Machine-learning estimates, not calculations

We ran ML-predicted r2SCAN+rVV10 on hexagonal NdGa₂(101̄1)/cubic Li₂O(111) (remark: this method failed a lab check: work of separation) and found that its work of separation is 0.72 J/m². We ran ML-predicted r2SCAN+rVV10 on Pt(111)/polar orthorhombic hafnia-structured ZrO₂(100) (remark: this method failed a lab check: a work of adhesion's change between two substrates) and found that its work of separation is 1.44 J/m².